Values estimated by a neural network for known or invented materials (not first-principles results).

| Crystal | Space group | Case | Functional | Estimated electronic band gap of the surface [eV] |
|---|---|---|---|---|
| BiAlS3 | Pm | (011) surface | ML-r2SCAN+rVV10 | 1.73 |
| (011)-oriented triclinic distrontium divanadate surface | P$\bar{1}$ | - | ML-r2SCAN | 3.16 |
| (001)-oriented orthorhombic Ag1 Br3 Rb2 surface | Pnma | - | ML-r2SCAN+rVV10 | 2.98 |
| (010)-oriented monoclinic barium aluminum tantalate surface | C2/m | - | ML-r2SCAN | 3.48 |
| (010)-oriented orthorhombic B1 Li2 S4 Sb1 surface | Pmn2$_{1}$ | - | ML-r2SCAN | 2.05 |
| (011)-oriented CaIrO3-type sodium nickel trifluoride surface | - | - | ML-r2SCAN+U | 3.63 |
| LuAuSn | F-43m | (110) surface | ML-r2SCAN | 0.00 |
| (101)-oriented tetragonal yttrium oxytelluride surface | I4/mmm | - | ML-r2SCAN | 1.23 |
| FeOF | P-6m2 | (11-22) surface | ML-r2SCAN+U | 1.88 |
| (110)-oriented monoclinic Cd1 Ge2 Ni1 O6 surface | C2/c | - | ML-r2SCAN+U | 2.07 |
| (100)-oriented monoclinic As2 In1 Na1 O7 surface | C2/c | - | ML-r2SCAN | 2.82 |
| (103)-oriented orthorhombic Au2 Cd2 S3 surface | F222 | - | ML-r2SCAN+rVV10 | 1.49 |
| (11$\bar{1}$)-oriented monoclinic O8 Ti1 Zr3 surface | P2$_{1}$/c | - | ML-r2SCAN | 3.28 |
| RbCuTe | P213 | (110) surface | ML-r2SCAN+rVV10 | 1.26 |
| Sr2Cu(OH)6 | P21/c | (010) surface | ML-r2SCAN | 1.49 |
| TiNiSn | F-43m | (100) surface | ML-r2SCAN | 0.00 |